Properties predicted by machine learning for known or invented materials (not simulated directly):

Compound & Space group & Theory & E_form [eV/atom] \\
\hline
CaGa2VO6 & C2/c & ML-HSE06 & -2.40 \\
AlGaS₃ & Pna2₁, No. 33 & ML-r2SCANh & -1.06 \\
La₄MnNb₃O₁₂ & P1̄, No. 2 & ML-r2SCAN+U & -3.28 \\
Br₂MgS₂Sn₂ & P4̄2c, No. 112 & ML-r2SCAN+rVV10 & -0.95 \\
Cl₈H₂LiPu & P2₁/c, No. 14 & ML-r2SCAN+rVV10 & -1.45 \\
Ba₉Pb₃Y₂ & P6₃/mcm, No. 193 & ML-r2SCAN+rVV10 & -0.42 \\
AgSnZn₄ & P4/mbm, No. 127 & ML-r2SCAN & 0.12 \\
BaMgAlSi2 & I-4m2 & ML-r2SCAN & -0.31 \\
LiCuO2 & Pmmn & ML-r2SCAN+U & -1.24 \\
LaNa₂PuS₄ & P1̄, No. 2 & ML-rev-vdW-DF2 & -1.81 \\
I₃UZn₂ & P2₁/c, No. 14 & ML-r2SCAN+D4 & -0.68 \\
Rb9LiGd3Mg2F23 & Cmcm & ML-r2SCAN & -3.58 \\
AlMnS₇Y₃ & P6₃, No. 173 & ML-vdW-DF3-opt2 & -1.78 \\
La₂O₅Ti & Pnma, No. 62 & ML-r2SCAN+U & -3.72 \\
BiCs₅O & P4/mmm, No. 123 & ML-r2SCAN & -0.79 \\
VW3Mo6 & P21/m & ML-r2SCAN & -0.04 \\